Values estimated by a neural network

Crystal & Space group & System & Method & C$_{V}$/V [MJ/(m³ K)] \\
\hline
YAgTeSe & P2$_{1}$, No. 4 & temp. 300 K & ML-r²SCAN & 1.50 \\